Output of a DFT surrogate for possibly hypothetical materials (not first-principles results)

1. monoclinic AlGa$_{3}$N$_{4}$(010) [wurtzite (11-20)] deposited on TiSi$_{2}$(111) (Fddd): ML-r2SCAN+rVV10 (remark: this method failed a lab check) work of separation (WoS) 1.8 J m-2
2. (0 1 0) GeLi$_{2}$STe$_{3}$Zn surface (No. 8): ML-RPBE ΔE_H (RPBE) 0.8 eV
3. Ru(10$\bar{1}$1)–monolayer PdSe$_{2}$ interface: ML-r2SCAN+rVV10 W$_{ad}$ (unrelaxed) 4.4 J m-2
4. Nb$_{3}$Rh$_{4}$ (No. 12): ML-DFT-r2SCAN E$_{form}$ -0.4 eV per atom
5. a-La$_{0.52}$Si$_{0.48}$O$_{x}$: ML-r2SCAN+rVV10 (remark: a learned potential made the glass) energy of formation -3.5 eV per atom
6. BeSiP2 (I-42d), Li on Be's site, in the growth that favours it most: ML-r2SCAN with HSE06 band edges (remark: further charges may be stable) formation energy with the Fermi level at midgap 1.1 eV
7. Ca$_{7}$Ga$_{2}$In$_{4}$Mg$_{4}$ (No. 147): ML-DFT-r2SCAN E$_{form}$ -0.4 eV per atom
8. Ta3Co2Ag3 (Pm-3m): ML-DFT-r2SCAN bulk modulus K 163 GPa
9. (10$\bar{1}$0) PtRu$_{2}$ surface (No. 194): ML-DFT-r2SCAN γ$_{surf}$ 2.6 J m-2
10. Rb7Ba5Ag7Mo10S39 (I-4): ML-DFT-r2SCAN high-frequency dielectric constant ε$_{∞}$ (r2SCAN) 5.5
11. Pm-3m CsHgF3(100) on Imma SiB3(110): ML-r2SCAN+rVV10 with HSE06 band edges valence band step from SiB$_{3}$ to CsHgF$_{3}$ -1.4 eV
12. CCaO$_{4}$Pa$_{2}$ (No. 166): ML-r2SCAN, quasi-harmonic to first order mean linear thermal expansion coefficient at 300 K from r2SCAN 9 10⁻⁶/K
13. Li2RbNiF6 (I4/mmm): ML-r2SCAN+U and HSE06 low-frequency dielectric constant 7
14. bcc Nb, Ga as a dilute alloying solute: ML-DFT-r2SCAN solution energy relative to the elemental solute -0.8 eV
15. GaN–Hf$_{0.8}$Al$_{0.2}$O$_{1.38}$N$_{0.35}$ interface: ML-r2SCAN with hybrid band edges (remark: a learned potential made the glass; this method failed a lab check) conduction-band offset ΔE$_{c}$ (barrier for electrons) 1.4 eV
16. (11$\bar{2}$3) N$_{4}$O$_{2}$Si$_{9}$ surface (No. 165): ML-RPBE ΔE_N (RPBE) -0.6 eV